Approximate values: calculated results with some random noise added.

Going by approximate HSE06+SOC, the conduction band offset ΔE_c (positive if lower in the first layer) for the GaSb/Cd0.625Mg0.375Se0.8125Te0.1875 heterojunction, pseudomorphic on GaSb(110) (remark: this method failed a lab check: barrier for electrons) should be -0.43 eV.
Q: What is the approximate HSE06+SOC conduction band offset ΔE_c (positive if lower in the first layer) for the In0.5Al0.5As0.3125P0.6875/Ge heterojunction, pseudomorphic on MgS(110) (remark: this method failed a lab check: barrier for electrons)? A: 0.0 eV.
The approximate dielectric-dependent hybrid+SOC result for the conduction band offset ΔE_c (positive if lower in the first layer) of the β-Al1.5In0.25Ga0.25O3/β-Ga0.5Al1.5O3 heterojunction, pseudomorphic on β-Al1.5Ga0.5O3(−201) is about 0.23 eV.
Checked the approximate HSE06+SOC conduction band offset ΔE_c (positive if lower in the first layer) for In0.4375Al0.0625Ga0.5P/Ge on Ge(110) (remark: this method failed a lab check: barrier for electrons) and got -0.27 eV.
Within the approximate HSE06+SOC approximation, the conduction band offset ΔE_c (positive if lower in the first layer) for the InP0.3125As0.6875/Al0.25In0.75As heterojunction, pseudomorphic on In0.8125Ga0.1875As(001) takes the value about -0.1 eV.
This section concerns the In0.125Ga0.875P0.9375Sb0.0625/Ge heterojunction, pseudomorphic on GaAs(110) (remark: this method failed a lab check: barrier for electrons), whose conduction band offset ΔE_c (positive if lower in the first layer) in approximate HSE06+SOC is -0.46 eV.
The table lists the approximate HSE06+SOC conduction band offset ΔE_c (positive if lower in the first layer) for Cd0.875Mg0.125Te/CdTe on CdTe(001) as about -0.06 eV.
At the approximate HSE06+SOC level, the conduction band offset ΔE_c (positive if lower in the first layer) for the In0.5625Al0.1875Ga0.25As0.8125P0.1875/InP heterojunction, pseudomorphic on InP(110) is about 0.54 eV.
We consider Al0.375Ga0.625As0.9375P0.0625/Al0.8125Ga0.1875As on GaAs(001), for which the approximate HSE06+SOC conduction band offset ΔE_c (positive if lower in the first layer) is about 0.11 eV.
The approximate dielectric-dependent hybrid+SOC value of the conduction band offset ΔE_c (positive if lower in the first layer) for the SrGe0.25Zr0.75O3/Y0.5La0.5ScO3 heterojunction, pseudomorphic on SrZr0.75Ge0.25O3(001) (remark: this method failed a lab check: barrier for electrons) is about 0.60 eV.
Evaluating the conduction band offset ΔE_c (positive if lower in the first layer) for Ge/Si0.4375Ge0.46875Sn0.09375 on Ge(001) with approximate HSE06+SOC gives about -0.1 eV.
